These calculated values have been blurred a little, so none is exact.

In approximate r²SCAN, the dopant energy at the interface relative to that in bulk Si0.5Ge0.5 associated with Se_Ge or Se_Si at the Si0.5Ge0.5/Si(001) interface (2D concentration of 1.69×10¹⁴ atoms per cm²) (remark: the alloy is an ordered stand-in) is about 0.0 eV.
At the approximate r²SCAN level, the upper bound on the 3D migration barrier for S migration by the vacancy mechanism in SiO2 (P3221, α-quartz, on O's site, paired with a vacancy of O, charge 0) (remark: At the highest saddle the closed shell isn't the lowest electronic state) is about 5.16 eV.
Question: For a Σ5(210) grain boundary in Ir with substitutional Cl at the loose site, what is the average segregation energy per defect in approximate r2SCAN (VASP, on a learned potential's structure, cutoff ev: 450, mesh ang: 32)? Answer: -2.14 eV.
For GeS(100) [Pnma] on top of HgCdO2(100) [C2/m], the work of separation per unit area expected from approximate r2SCAN+rVV10 is about 0.02 J/m^2.
For the In–vacancy pair moving on the Y sublattice in rhombohedral yttrium oxyfluoride (No. 166, -3 charge state), we find the approximate r²SCAN energy barrier for migration within the (0 0 1) plane to be about 2.8 eV.
Based on approximate r2SCAN+rVV10, the work of separation per unit area for Pt3Si(10-1) [C2/m] on top of ZnAs(010) [Pbca] (remark: this method failed a lab check: work of separation) is estimated at 2.4 J/m^2.
Approximate r²SCAN binding energy Eb for La_Hf• + Sc_Hf× ⇌ (La_Hf–Sc_Hf)• (energy released on pairing) for the La_Hf–Sc_Hf complex in HfO2 (hafnium oxide) (No. 29) (remark: the host may rearrange around La_Hf–Sc_Hf(+1); the host may rearrange around La_Hf(+1)): about 0.30 eV.
Approximate HSE06 + SOC | an AlAs/InxAl1−xP (x = 0.6875) heterostructure, (110) orientation, at the in-plane lattice constant of GaAs | valence band offset (first layer relative to the second layer) | 0.14 eV
In the case of a ZnS1−xSex (x = 0.9375)/ZnxCd1−xS (x = 0.375) heterostructure, (001) orientation, at the in-plane lattice constant of GaAs, the conduction band offset (second layer relative to the first layer) from approximate HSE06 + SOC is -0.7 eV.
As for the La–vacancy pair moving on the Hf sublattice in polar orthorhombic hafnium oxide (No. 29, -5 charge state) (remark: The r2SCAN search in 96 sites also met a path whose top is at only about 2.7 eV), the energy barrier for migration within the (0 1 0) plane with approximate HSE comes out at about 3.30 eV.
The approximate HSE segregation energy relative to bulk silicon for Sb_Ge or Sb_Si at the Si0.75Ge0.25/Si(001) interface (2D concentration of 1.69×10¹⁴ atoms per cm²) (remark: the alloy is an ordered stand-in) is about -0.04 eV.
At the approximate r²SCAN level, the migration energy along [0 1 0] for interstitial Au diffusion in θ-alumina (No. 12, +1 charge state) is 0.29 eV.
Approximate HSE binding energy Eb for neutral defects (energy released on pairing) for the Sn_Hf–Ta_Hf complex in monoclinic hafnium oxide: -0.45 eV.
In the case of a MgS1−xSex (x = 0.125)/In0.0625Al0.625Ga0.3125As0.9375Sb0.0625 heterostructure, (110) orientation, at the in-plane lattice constant of Ge, the valence band offset (first layer relative to the second layer) from approximate HSE06 + SOC is about -2.45 eV.
Based on approximate HSE, the E(Ge site, interior of Ge) − E(main interface site) for substitutional Te on Ge or Si sites at the Ge/Si0.25Ge0.75(001) interface (2D concentration of 1.59×10¹⁴ atoms per cm²) (remark: the alloy is an ordered stand-in) is estimated at 0.05 eV.
The approximate r²SCAN data give the migration energy along [1 0 0] for Au migration by the interstitial mechanism in HfZrO4 (Pc, ordered ferroelectric, charge -1) (remark: In r2SCAN a form with the displaced host atom further from the guest, or the host further rearranged, lies up to 0.1 eV below the lowest compact form) as about 1.2 eV.
With approximate r2SCAN+rVV10 with HSE06 band edges, the conduction band offset (top layer relative to the bottom layer) for a WSi2N4/In2Se3-oct van der Waals heterostructure is 2.41 eV.
For the ZrN(100)–single-layer SnO interface, approximate r2SCAN+rVV10 gives the unrelaxed work of separation W_sep as about 1.26 J/m^2.
